# ML estimates for possibly hypothetical materials (not simulated directly)

ML-RPBE predicts that a (0001) slab of GaBe2C (space group P6_3/mmc) has an adsorption energy of OH by RPBE of -1.30 eV.
ML-r2SCAN meta-GGA gives Ga2InRh2 (space group P4/mbm) a bulk modulus of 157 GPa.
ML-r2SCAN+rVV10 on a learned potential's paths gives Vac_{W} migration in W2SeS3 (space group P6_3/mmc) (ion charge: 1, path: the easiest) a migration barrier of 2.49 eV.
ML-HSE06 hybrid DFT gives Na3LuCoAgF12 (space group P-1) a predicted band gap of 2.49 eV.